Estimated by a model fitted to DFT

According to ML-estimated HSE06, an As atom occupying an In site paired with a Cd_In substitution in zinc-blende InP has a complex binding energy with E_F at mid-gap of 0.6 eV.
At the estimated HSE06 level, a nearest-neighbor pair of a H_i interstitial and substitutional phosphorus on the aluminum sublattice in wurtzite AlN shows a binding energy (positive if they attract) (P_Al(-2) + H_i(-1) → P_Al–H_i(-3)) of 0.09 eV.
According to ML-predicted HSE06, the Hf vacancy immediately neighbouring a vacant Hf site in monoclinic HfO2 (P21/c) has a fixed-charge binding energy (q = 0) of 1.13 eV.
According to surrogate HSE06, magnesium on the aluminum site next to a tantalum atom occupying an aluminum site in rhombohedral LaAlO3 has an energy gain upon Mg_Al(-1) + Ta_Al(+2) → Mg_Al–Ta_Al(+1) of 0.42 eV.
According to ML-predicted HSE06, C at a site normally held by O directly beside a vacancy left by a missing Ga atom in beta-Ga2O3 (C2/m) has a binding energy (positive if they attract) (between neutral defects) of 5.95 eV.
According to ML-estimated HSE06, Sb replacing a C atom paired with Si in place of one C atom in 4H-SiC (P63mc) has a binding energy with the Fermi level at the conduction band's bottom of -0.12 eV.
According to estimated HSE06, a C interstitial beside Al on the Ga site in wurtzite GaN has a defect-pair binding energy for Al_Ga(0) + C_i(0) → Al_Ga–C_i(0) of 0.22 eV.
According to surrogate HSE06, a vacancy of O next to interstitial C in bixbyite In2O3 (Ia-3) has a binding energy (positive if they attract) (Fermi level at the host's own trapped hole's level) of -2.34 eV.
At the ML-estimated HSE06 level, the Sc_In-Sn_In pair in CuAu-I ordered InGaAs2 (P-4m2) (an ordered alloy) shows a binding energy (Fermi level at the valence band's top) of -0.03 eV.
At the ML-HSE06 level, the 1NN complex of one Zn atom in place of a host Ga atom with Ca on the Ga sublattice in zinc-blende GaP shows a binding energy for all-neutral constituents of 0.1 eV.
At the ML-predicted HSE06 level, the nearest-neighbour configuration of N occupying one O site and substitutional Ge on the Hf site in hafnon, HfSiO4 shows a binding energy for Ge_Hf(0) + N_O(-1) → Ge_Hf–N_O(-1) of 0.73 eV.
At the ML-estimated HSE06 level, strontium at a gallium site paired with interstitial oxygen in zinc-blende GaAs shows a pair binding energy (Sr_Ga(0) + O_i(0) → Sr_Ga–O_i(0)) of 0.43 eV.
According to ML-predicted HSE06, a single Ga atom replacing O with Co at an interstitial site as its nearest neighbour in cassiterite (SnO2) has an equilibrium binding energy at mid-gap of -0.69 eV.
According to ML-HSE06, the Li_i defect as a nearest neighbour of a single Cd atom replacing C in diamond has a binding energy for all-neutral constituents of 5.89 eV.
According to estimated HSE06, the K_Zn-Na_Zn pair in wurtzite ZnO has a binding energy associated with K_Zn(+1) + Na_Zn(-1) + h⁺ → K_Zn–Na_Zn(+1) of 0.91 eV.
According to ML-estimated HSE06, the Y_Zr-Fe_i pair in monoclinic ZrO2 has a binding energy (positive if they attract) (between neutral defects) of 3.63 eV.